Rough figures, taken from calculations and perturbed at random

baddeleyite-type HfO2, H-Sr pair (H(i)–Sr(Hf)) by approximate hybrid DFT (HSE06) (remark: the host may rearrange around Sr_Hf(0)) → binding energy (positive if they attract) (between neutral defects) 4.86 eV